ML-r2SCAN+rVV10 predicts that a Na$_{2}$Se(110) [Fm$\bar{3}$m]/BaSnO$_{3}$(100) [Pm$\bar{3}$m] stack (remark: this method failed a lab check) has an interface separation energy of 1.0 J m⁻².
ML-r²SCAN predicts that RaSrTa2O7 [Immm] has an optical dielectric constant of 4.3.